Task: estimate the ML-HSE06+SOC result for the junction between Mg0.375Cd0.125Zn0.5O and ZnO on Al0.125Ga0.875N(0001) (remark: this method failed a lab check).
Answer: hole barrier from the first layer into the second -0.31 eV

Q: What does ML-HSE06+SOC give for the junction between InP0.625As0.375 and AlAs on AlAs0.1875Sb0.8125(001) (remark: this method failed a lab check)?
A: The hole barrier from the first layer into the second is 0.04 eV.

Q: What does ML-HSE06+SOC give for Si0.9375Sn0.0625/Si0.8125Ge0.1875 on Si0.28125Ge0.71875(001) (remark: this method failed a lab check)?
A: The hole barrier from the first layer into the second is -0.02 eV.

Q: What does ML-HSE06+SOC give for In0.5Al0.125Ga0.375As/Cd0.5625Mg0.4375S0.6875Te0.3125 on GaAs(110) (remark: this method failed a lab check)?
A: The hole barrier from the first layer into the second is 0.72 eV.

Q: What does ML-HSE06+SOC give for the junction between In0.6875Al0.3125As0.9375P0.0625 and In0.625Al0.375As0.9375P0.0625 on InP(001) (remark: this method failed a lab check)?
A: The hole barrier from the first layer into the second is 0.05 eV.

Q: What does ML-HSE06+SOC give for Si0.375Ge0.625/Ge0.875Sn0.125 on GaAs(110) (remark: this method failed a lab check)?
A: The hole barrier from the first layer into the second is -0.52 eV.

Task: estimate the ML-HSE06+SOC result for the junction between Ga0.625Al0.375Sb and Al0.5Ga0.5As0.375Sb0.625 on In0.75Al0.25As(110) (remark: this method failed a lab check).
Answer: hole barrier from the first layer into the second 0.39 eV

Q: What does ML-HSE06+SOC give for the junction between Al0.75Ga0.25As0.5625P0.4375 and InSb on Ge(110) (remark: this method failed a lab check)?
A: The hole barrier from the first layer into the second is -2.00 eV.

Q: What does ML-HSE06+SOC give for the junction between Ga0.3125In0.6875As and Al0.6875In0.3125As on GaAs(110) (remark: this method failed a lab check)?
A: The hole barrier from the first layer into the second is 0.48 eV.

Task: estimate the ML-HSE06+SOC result for the junction between GaSb0.75As0.25 and Ga0.3125Al0.6875Sb on InP(001) (remark: this method failed a lab check).
Answer: hole barrier from the first layer into the second 0.09 eV

Task: estimate the ML-HSE06+SOC result for the junction between In0.25Al0.5625Ga0.1875As and Mg0.4375Zn0.5625S on GaAs(001) (remark: this method failed a lab check).
Answer: hole barrier from the first layer into the second 1.75 eV

Q: What does ML-HSE06+SOC give for the junction between Si and Ge0.78125Si0.21875 on Si0.8125Ge0.1875(001) (remark: this method failed a lab check)?
A: The hole barrier from the first layer into the second is -0.73 eV.

Q: What does ML-HSE06+SOC give for the junction between In0.1875Al0.8125As0.5625Sb0.4375 and In0.625Ga0.375As0.5P0.5 on GaAs(001) (remark: this method failed a lab check)?
A: The hole barrier from the first layer into the second is 0.39 eV.

Task: estimate the ML-HSE06+SOC result for GaAs0.875Sb0.125/Al0.25Ga0.75As on GaAs(001) (remark: this method failed a lab check).
Answer: hole barrier from the first layer into the second 0.36 eV

Task: estimate the ML-HSE06+SOC result for the junction between Ga0.5In0.5As and Ga0.25In0.75As on GaSb(001) (remark: this method failed a lab check).
Answer: hole barrier from the first layer into the second 0.08 eV

Q: What does ML-HSE06+SOC give for the junction between Ga0.625In0.375As and InSb0.4375As0.5625 on GaSb(001) (remark: this method failed a lab check)?
A: The hole barrier from the first layer into the second is -0.22 eV.